Estimates, from a fitted model

# ML-estimated energy of formation [eV/atom]; ML-estimated room-temperature thermal conductivity [W/(m K)]; ML-estimated hardness H [GPa]; ML-estimated linear thermal expansion coefficient [10⁻⁶/K]; ML-estimated volume per atom [Å³]
Rh3Al11 -0.58 14.7 7.2 12.7 15.58
Eu2FeS4F -2.0 1.90 2.51 14.4 20.0
Sn0.02SSi0.98 -0.55 4.72 3.15 9.2 21.9
CaBaNb2O7 -3.2 1.32 6.5 10.9 13.80
TiAg0.9Ge0.1 -0.12 19.4 2.43 13.4 17.04
Fe4Cl2O5 -1.5 8.2 4.78 12.3 14.37
lead tetrabromide -0.56 0.55 0.420 32.3 36.1
EuPt -1.0 14.3 2.11 15.4 24.3
GeMn7O12 -2.0 4.21 10.1 9.1 10.29
LiAgTe -0.62 0.92 0.82 22.2 22.8
Cs3NdSm2Cl12 -2.6 0.63 0.84 28.1 32.1
beryllium molybdate -2.3 4.80 5.6 15.5 13.70
Tb3B22 -0.40 45.1 25.1 5.8 9.39
Ni1.13P2Co1.87O8 -2.0 3.11 6.6 9.8 11.09
Ge4Pd -0.17 19.8 4.31 15.0 17.88
Tl2PbSe2 -0.42 0.479 0.75 17.5 29.8
SnCl3 -1.1 0.82 0.64 28.5 28.7
Te3I4 -0.12 0.64 0.75 30.1 40.2
GeRh3 -0.36 12.2 4.99 10.7 13.79
C2Sc -0.29 56 7.8 10.0 11.40
ordered Cd0.5Mg0.5GeO3 -2.1 5.6 7.9 7.7 11.61
Lu0.96Tm0.04PO4 -3.4 7.9 8.1 6.2 11.55
Fe4GeO4 -1.4 2.88 7.3 11.2 11.20
K3Au4Br15 -0.72 0.493 0.58 37.4 31.8